a Mo5NbC6(10-1) slab in C2/m, No. 12 was studied in an ML model of the study of adsorption in HSE06 (starting from r2SCAN's structures), where its adsorption energy of H by HSE06 equals -0.16 eV.

Within ML-r²SCAN, a Cr4N(111) slab in Fdd2, No. 43 is found to have an adsorption energy of H by r2SCAN of -1.09 eV.

Within ML-RPBE, a GaPSe2S2(110) slab in Pna21, No. 33 is found to have an adsorption energy of Cl by RPBE of 0.26 eV.

Within ML-r²SCAN, a Bi2RuZr6(10-10) slab in P-62m, No. 189 is found to have an adsorption energy of H by r2SCAN of -1.34 eV.